Task: estimate the ML-r²SCAN result for a neutral nitrogen vacancy defect in Zr₂TaN₂ (C2/c, monoclinic) (N-rich).
Answer: defect formation energy 3.67 eV

Task: estimate the ML-r2SCAN+rVV10 result for Im-3m Fe(110) on a P2₁/c La₂Si₂O₇(001) substrate (remark: this method failed a lab check).
Answer: W_sep 1.30 J/m2

Task: estimate the ML-r2SCAN+rVV10 result for amorphous Zr38Al34Hf28 oxide (remark: a learned potential made the glass).
Answer: mass density 6.10 g/cm3

Q: What does ML-r²SCAN give for ScZrRuIr (F-43m)?
A: The estimated bandgap is 0.00 eV.